# Learned estimates of DFT results for materials that may not exist (not simulated directly)

ML-r2SCAN predicts that InAlP2 (110) contacted by Sb has an energy per unit interface area of 0.6 J/m2.
ML-r2SCAN gives In2AsP (001) contacted by NiSb2 an energy per unit interface area of 0.8 J/m2.
ML-r2SCAN gives ScCo on Si(001), with segregated P an energy per unit interface area of -0.2 J/m2.
ML-r2SCAN predicts that O-terminated diamond (111) contacted by CaSi has an energy per unit interface area of -5.9 J/m2.